Output of a DFT surrogate for materials that may not exist (not calculations).

Formula, Space group, Case, Theory, Ionization potential [eV]
PbP₂O₆(011), "P2₁2₁2₁, #19", from the bulk band edges, ML-HSE06 hybrid DFT, 8.1